Machine-learning estimates, not calculations

When I4/mmm Pt2Si(100) on F-43m BN(110) is calculated with ML-estimated r2SCAN+rVV10 (remark: this method failed a lab check: work of separation), the work of separation is 1 J m-2.